# Neural-network predictions for known or invented materials (not calculations)

Formula & Symmetry & Method & Result \\
\hline
Hf$_{7}$SiSn$_{8}$F$_{48}$ & C2/m, no. 12 & ML-r2SCAN & shear modulus 14.6 GPa \\
Tc in Pt at 600 K & - & ML-r2SCAN & free energy of grain boundary segregation 0.01 eV \\